Surrogate-model predictions

At the estimated DFT-HSE06 level, As on C's site next to Ga on C's site in 4H-SiC [P63mc] shows an E_b (energy cost of separating the pair) for p-type limit, E_F = E_v of -0.26 eV. According to ML-predicted DFT-HSE06, N incorporated on the O sublattice neighboring Se incorporated on the O sublattice in HfO2 [Pca21] has an E_b (energy cost of separating the pair) for (N_O-Se_O)^{3-} formed from N_O^{-} + Se_O^{2-} of 0 eV.